Estimated by a model fitted to DFT

monoclinic HfO2 (P21/c), substitutional Ta on the Hf site in the first coordination shell of Te occupying one O site by ML-HSE06 (remark: shallow levels aren't counted) -> transition level for +5/+3 relative to the VBM 1.08 eV
diamond cubic Si (Fd-3m), complex of a Ta atom occupying a Si site and interstitial Cl by ML-HSE06 (remark: shallow levels aren't counted) -> transition level above valence band (+1/0) 0.74 eV
α-Al2O3, N at a site normally held by O paired with Fe substituting for Al at nearest-neighbour distance by surrogate HSE06 (remark: shallow levels aren't counted) -> position of the +4/+3 level above the VBM 0.32 eV
monoclinic ZrO2, W on Zr's site next to interstitial Co by surrogate HSE06 -> binding energy of the complex formed via W_Zr(-1) + Co_i(-1) → W_Zr–Co_i(-2) 0.73 eV
SiC, N interstitial, q = +3, 4H by estimated HSE06 -> diffusion barrier 1.58 eV
monoclinic Ga2O3, nearest-neighbor pair of Ta at a Ga site and Hf replacing a Ga atom by surrogate HSE06 -> fixed-charge binding energy for Hf_Ga(+1) + Ta_Ga(+2) → Hf_Ga–Ta_Ga(+3) -0.62 eV